Estimated by a model fitted to DFT

| formula | symmetry | system | theory | remark | result |
|---|---|---|---|---|---|
| 4H-SiC | P63mc | one C atom in an interstitial position directly beside Zn substituting for C | estimated HSE06 | shallow levels aren't counted | 0/-1 thermodynamic level below the CBM 0.66 eV |
| monoclinic HfO2 | - | Cr_i interstitial next to a potassium atom at an interstitial site | surrogate HSE06 | shallow levels aren't counted | +4/+3 charge-state transition energy above the VBM 1.93 eV |
| α-Al2O3 | - | Ni_Al + V_Al complex in the -3 charge state | ML-predicted HSE06 | - | energy barrier for diffusion (excluding formation) 2.29 eV |